ML-r2SCAN gives the GdMg<sub>5</sub>SbPt<sub>9</sub> (104) surface (P4/mmm, no. 123) an energy of adsorption of NH<sub>3</sub> (r²SCAN meta-GGA) of -1.02 eV.
ML-RPBE predicts that the (0001) surface of MgTi3Co4 (R-3m) has a nitrogen adsorption energy calculated with the RPBE functional of -1.69 eV.
ML-RPBE gives a (111)-oriented surface of vanadium platinum tin boride (VPt<sub>20</sub>Sn<sub>2</sub>B<sub>6</sub>) (Fm-3m, no. 225) an energy of adsorption of OH (GGA-RPBE) of -0.10 eV.
ML-r2SCAN gives a (10-2)-oriented surface of MnTa intermetallic (P2<sub>1</sub>/m, no. 11) a DFT-r2SCAN adsorption energy of atomic oxygen of -2.47 eV.